Ag(001) bonded to MgWO<sub>4</sub>(−111)
functional: ML-r2SCAN+rVV10
spacing: 1.96 Å

Ta(110) on NiGe(111) (MnP structure)
functional: ML-r2SCAN+rVV10
spacing: 1.94 Å

Ag(111) on NbSi2(11−21) (C40 structure)
functional: ML-r2SCAN+rVV10
spacing: 2.17 Å

Tl(0001) bonded to Mo-ended Mo<sub>2</sub>B(001)
functional: ML-r2SCAN+rVV10
spacing: 2.44 Å